## Re3Pd gate on a-ZrO2, with 7 O/nm² at the interface
ML-r2SCAN results
remark: a learned potential made the glass
rigid work of separation: 2.35 J m-2

## Sr8HfGaAg2W7 (Cm)
ML-r2SCAN results
estimated energy gap: 0.00 eV

## MoGa3 (I4/mmm)
ML-r2SCAN results
unscreened plasma frequency: 2.41 eV

## GeTe2 (I-42d)
ML-HSE06+D3 results
enthalpy of formation: -0.02 eV/atom

## MgMnIn4Te8 (F-43m)
ML-HSE06 results
high-frequency dielectric constant ε_∞: 9.3

## Rb2Mn4Sn3F23 (R-3)
ML-r2SCAN+U results
effective mass of holes: 16.7 m_e

## ZrMn3B2 (P6/mmm), neutral vacancy on the Zr sublattice, zirconium-rich environment
ML-r2SCAN results
defect formation enthalpy ΔH_f: 4.45 eV

## ferroelectric orthorhombic HfO2(100) with a MgNb2O6(100) overlayer
ML-r2SCAN+rVV10 with HSE06 band edges results
valence-band edge of MgNb2O6 above that of HfO2: 0.50 eV

## Ru(10-10)/single-layer Sb2Te3
ML-r2SCAN+rVV10 results
unrelaxed W_sep: 3.45 J m-2

## Hf5Si3 on Si(111), with segregated F
ML-r2SCAN results
specific interfacial energy: -0.20 J m-2

## Y3Mo gate on a-HfO2, with 2 O/nm² at the interface
ML-r2SCAN results
remark: a learned potential made the glass; this method failed a lab check
EWF: 3.31 eV

## La5Tc2O12 (C2/m), (001) surface
ML-r2SCAN results
surface energy: 0.86 J m-2

## LiMgP (P6_3mc)
ML-r2SCAN results
effective mass of holes: 0.69 m_e

## NdB3O6 (Ibam), (100)-oriented surface, from the bulk band edges
ML-HSE06 results
remark: 4f levels left out
ionization potential (IP): 7.60 eV

## Ba2PtS (Fm-3m), (111)-oriented surface
ML-r2SCAN results
surface energy: 0.53 J m-2

## NiSi2(111)/single-layer BiOI
ML-r2SCAN+rVV10 with HSE06 band edges results
remark: this method failed a lab check
Schottky barrier to the conduction band: -0.25 eV

## RbBaAs (Pnma), (012) surface
ML-r2SCAN+rVV10 results
ionization potential (IP): 2.25 eV

## Ag2ZrSeS2 (C2/m), H in an interstitial position
ML-HSE06 results
remark: further charges may be stable
ε(+1/0) − E_v: 1.34 eV

## Hf4Si3S (I4/mmm), (100)-oriented surface
ML-RPBE results
DFT-RPBE adsorption energy E_ads of Cl: -1.42 eV

## La2BeAlGeSi (P6_3mc), (10-11)-oriented surface
ML-r2SCAN results
surface energy: 1.25 J m-2

## SrZnBi2 (I4/mmm)
ML-PBEsol results
enthalpy of formation: -0.48 eV/atom

## CeSiO4 (I4_1md), (321)-oriented surface
ML-r2SCAN results
surface energy: 0.75 J m-2

## Pt(001) on B-ended VB2(0001) (aluminium diboride structure)
ML-r2SCAN+rVV10 results
remark: this method failed a lab check
interface separation energy: 4.39 J m-2

## Cr2GeO4F2 (Pnma)
ML-HSE06 results
estimated energy gap: 4.90 eV